Estimates for ideal, clean interfaces

{"compound": "P63/mmc Ti2AlN(0001) on Im-3m Na(111)", "method": "surrogate r2SCAN+rVV10", "interface separation energy [J/m^2]": 1.56}
{"compound": "Cmcm CaAg(001) on Fm-3m ScAs(100)", "method": "surrogate r2SCAN+rVV10", "interface separation energy [J/m^2]": 1.31}